{"formula": "monoclinic WSeS", "sg": "Pc, #7", "xc": "ML-r²SCAN", "average electron effective mass [mₑ]": 0.61}
{"formula": "monoclinic HfMgSi2O7", "sg": "C2, #5", "xc": "ML-r²SCAN", "average electron effective mass [mₑ]": 0.64}
{"formula": "trigonal PuYCsBr6", "sg": "P-31c, #163", "xc": "ML-r²SCAN+U+rVV10", "average electron effective mass [mₑ]": 11.0}
{"formula": "C9H11N3O3S2", "sg": "P-1", "xc": "ML-r²SCAN+rVV10", "average electron effective mass [mₑ]": 6.0}